# Approximate values from a learned model for real and hypothetical materials (not simulated directly)

[ML-r²SCAN] LiTi₂₁FeGe₁₃ (space group R3̄m): shear modulus G = 80 GPa
[ML-r2SCAN+rVV10] Bi₄Te₃ (space group R3̄m), Bi_Te–Te_Bi double antisite, charge: 0: formation energy of a close antisite pair = 0.03 eV
[ML-r2SCAN+rVV10 with HSE06 band edges] Fd-3m SrPd2(110) on Fm-3m NaCl(110) (remark: this method failed a lab check): n-SBH = 1.71 eV
[ML-r2SCAN+U] MnV₄O₁₂ (space group P2₁/c): enthalpy of formation = -2.14 eV atom⁻¹
[ML-r²SCAN] Mg₄HgSiB₄ (space group Fm3̄m): unscreened plasma frequency = 5.17 eV
[ML-r²SCAN] Ce₂Ta₂Si₅Ni₄Rh (space group I4̄m2): room-temperature resistivity = 75 μΩ·cm
[ML-r2SCAN+rVV10 with HSE06 band edges] Al3Sc(111) on ZrO2(100) (polar orthorhombic hafnia structure): n-SBH = 1.16 eV
[ML-HSE06] La₂SiO₅ (space group C2/c), F replacing O (F_O) (remark: further charges may be stable): donor level (0/+1) above Ev = 5.44 eV
[ML-r2SCAN+rVV10] tungsten diphosphide (021)/sodium chloride (100) junction, lattice match 2 (remark: this method failed a lab check): W_sep = 0.28 J m-2
[ML-DD-RSH-CAM] FeGa2S4 (space group I-4), S vacancy (remark: further charges may be stable): donor level (0/+1) above Ev = 1.34 eV
[ML-r2SCAN+rVV10 with HSE06 band edges] RbDyS₂ (space group R3̄m), F replacing S (F_S) (remark: further charges may be stable; 4f levels left out): donor level (0/+1) above Ev = 3.16 eV
[ML-HSE06] Mg₂TeSe (space group P4̄m2), Te-on-Mg antisite (Te_Mg) (remark: further charges may be stable): donor level (0/+1) above Ev = 0.88 eV